Estimates from a network trained on simulations for known or invented materials (not simulated directly):

Formula & Space group & System & Functional & Remark & Formation energy for E$_{F}$ in the middle of the band gap [eV] \\
\hline
Al$_{8}$Hg$_{7}$Sb$_{7}$Te$_{7}$S & P1 & $\mathrm{C_{Sb}}$ defect, in the growth that favours it most & ML-r²SCAN+rVV10 with HSE06 band edges & further charges may be stable & 2.77 \\
Na$_{2}$MgGeO$_{4}$ & Pc & $\mathrm{V_{Na}}$ defect, in the growth that favours it most & ML-r²SCAN with HSE06 band edges & further charges may be stable & 1.18 \\